AuPb3–AlGaSb2(001) interface / ML-r2SCAN / interfacial energy: 0.45 J m-2
RbGaH2 (Cmcm, no. 63) / ML-HSE06 / estimated bandgap: 1.67 eV
LiGa3Al2Te2Se6 (C2, no. 5) / ML-r²SCAN+rVV10 / shear modulus μ: 21.7 GPa
Sn (I41/amd), dilute S solute / ML-r2SCAN / dissolution energy from the elemental solute: 0.02 eV